# Neural-network predictions for materials that may not exist

Crystal; Space group; Case; Functional; Remark; Result
Sc4Bi12Sb4MoO3; I4/mmm; (103) surface; ML-DFT (r2SCAN); -; work function Φ 4.04 eV
HoMo2; #123; -; ML-DFT (r2SCAN); -; bulk elastic modulus 126 GPa
Ba7HfTi6O21; #146; (21-31)-oriented surface, from the bulk band edges; ML-hybrid DFT (HSE06); -; valence band maximum below the vacuum level 6.05 eV
LiSm2YTe5; #71; I on the Te site (I(Te)); ML-r2SCAN with HSE06 band edges; "further charges may be stable; 4f levels left out"; (+/0) defect level above the top of the valence band 0.91 eV